At the ML-DFT-r2SCAN level, CaAl2Sn2 in P-3m1 shows a plasma frequency of 1.82 eV.

According to ML-DFT-r2SCAN, amorphous 28.2In2O3–42.3SnO2–29.5MgO (mol%) (remark: a learned potential made the glass) has a static dielectric constant of 14.7.

According to ML-DFT-r2SCAN, tetragonal Au5SnGe in P4/mmm has a bulk modulus of 110 GPa.

According to ML-DFT-r2SCAN, tetragonal Sc4VO2N in I4/mmm has a formation energy of -2.17 eV/atom.

At the ML-DFT-r2SCAN level, triclinic K8Ca4Mn3C3N6 in P-1 shows a predicted band gap of 0.00 eV.

At the ML-r²SCAN, quasi-harmonic to first order level, Mg5Bi3 in Pnma shows a mean linear thermal expansion at 300 K by r2SCAN of 20.9 10⁻⁶/K.

According to ML-PBEsol + SOC, trigonal Gd3N2S in P-3m1 has a phonon-limited resistivity at 300 K of 26.8 μΩ cm.

At the ML-r²SCAN+rVV10 level, Sn4OS3 in Pmn21 shows a hole mass of 0.56 m_e.

At the ML-r²SCAN+U+rVV10 level, orthorhombic Sr2WO5 in Pna2_1 shows a shear modulus of 53 GPa.

At the ML-DFT-HSE06 level, In_{Sr} in monoclinic Sr3In2P4 in C2/c (remark: further charges may be stable) shows a transition level above valence band (+1/0) of 0.76 eV.

At the ML model of a dielectric-dependent hybrid + SOC level, PbTiO3/PbSnO3 on La0.5Y0.5Ga0.5Sc0.5O3(001) (remark: this method failed a lab check) shows a hole barrier from the first layer into the second of 0.59 eV.

According to ML-DFT-r2SCAN, monoclinic La2RhPt in P2_1/m has a predicted band gap of 0.00 eV.

According to ML-DFT-r2SCAN, orthorhombic Pt4Cu7 in Pmmn has a plasma frequency of 5.03 eV.

At the ML-r²SCAN on a learned potential's paths level, migration of the calcium vacancy in monoclinic Ca2Bi2O5 in P2_1/c (ion charge: 2, path: the easiest) shows a migration barrier of 1.16 eV.

At the ML-r²SCAN+rVV10 level, Lu2Ti2O7 (110) [Fd-3m] deposited on SrHCl (001) [P4/nmm] (remark: this method failed a lab check) shows a work of separation of 0.39 J/m².

According to ML-r²SCAN+rVV10 with HSE06 band edges, GaS monolayer/NbC (100) (remark: this method failed a lab check) has an electron barrier of 0.29 eV.